tetragonal magnesium cobalt fluoride MgCoF₄ [I4₁md], (100) facet, from the bulk band edges / ML-r2SCAN+U / ionization potential 7.58 eV
BaSr2Sb2 [P-3m1], (0001) surface, from the bulk band edges / ML-DFT-HSE06 / ionization potential 3.11 eV
tetragonal intermetallic MgPdNi₂ [I4/mmm] / ML-DFT-r2SCAN / shear modulus 57 GPa
rhombohedral Al4 As4 Cd1 Se1 [R3m], (112̄0) facet, from the bulk band edges / ML-DFT-r2SCAN / ionization potential 5.55 eV
amorphous Zr95La5 oxide / ML-r2SCAN+rVV10 (remark: a learned potential made the glass) / formation energy -3.68 eV/atom
cubic nickel copper titanium oxide NiCu₃Ti₄O₁₂ [Im3̄] / ML-DFT-HSE06 / electronic permittivity 6.07
MnRu2 [Pnma] / ML-r2SCAN, quasi-harmonic to first order / mean linear thermal expansion at 300 K by r2SCAN 9.2 10⁻⁶/K
orthorhombic Be7 N6 Si1 [C222] / ML-DFT-r2SCAN / electronic permittivity 4.40
orthorhombic B2 Ge1 O8 Tb2 [Pbcn] / ML-r2SCAN+rVV10 / bulk modulus 170 GPa
trigonal tantalum bismuth sulfide Ta₂Bi₅S₁₂ [P3̄] / ML-r2SCAN+rVV10 / formation energy -0.61 eV per atom
Hf2C [P42/mnm] / ML-DFT-r2SCAN / plasma frequency 3.91 eV
film of tetragonal Ta₂Si(101) on trigonal La₂O₂Se(0001) / ML-r2SCAN+rVV10 with HSE06 band edges (remark: this method failed a lab check) / electron barrier 0.84 eV
tetragonal intermetallic HfNb₂Pd₉ [I4/mmm] / ML-DFT-r2SCAN / formation energy -0.55 eV per atom
tetragonal zinc beryllium selenide Zn₃BeSe₄ [I4̄2m], (001) facet / an ML model of the study of adsorption in HSE06+D4 (starting from r2SCAN+rVV10's structures) / adsorption energy of H by HSE06+D4 1.58 eV
Hf₃W/a-HfO₂ / ML-DFT-r2SCAN (remark: a learned potential made the glass) / unrelaxed work of separation 3.78 J/m²
PtGe2 on GaN(10-10) / ML-DFT-r2SCAN / interface energy 1.40 J/m²
orthorhombic intermetallic ScZr₂Ti [Pmmn] / ML-DFT-r2SCAN / plasma frequency 2.69 eV
amorphous Zr₀.₅₂Ti₀.₄₁W₀.₀₇O₂.₀₇ / ML-DFT-r2SCAN (remark: a learned potential made the glass) / static dielectric constant 24.9
cubic Ti₂C(100) on top of tetragonal HfSiO₄(101) / ML-r2SCAN+rVV10 (remark: this method failed a lab check) / work of separation 2.01 J/m²
BiAl₀.₇₅Lu₀.₂₅O₃/LaGaO₃ interface, (001) orientation, at the in-plane lattice constant of SrTiO₃ / an ML model of a dielectric-dependent hybrid + SOC (remark: this method failed a lab check) / electron barrier from the first layer into the second 1.84 eV
monoclinic Li2 Mg1 Nb2 O8 Ta2 [Pm], at a temperature of 300 K / ML-DFT-r2SCAN / isotopically pure lattice thermal conductivity 14.1 W/(m K)
monoclinic yttrium bismuth telluride YBiTe₃ [P2₁/m], N-on-Te substitution, at the allowed chemical potentials that minimize its formation energy / ML-r2SCAN+rVV10 with HSE06 band edges (remark: further charges may be stable) / formation energy with Fermi level in mid gap 1.76 eV
rhombohedral potassium barium ruthenium oxide KBa₃RuO₆ [R3̄c], (112̄0) facet / ML-r2SCAN+U+rVV10 / surface energy 0.90 J/m²
monoclinic C4 F1 Th5 [C2/m], (201) facet / ML-DFT-r2SCAN / work function 2.41 eV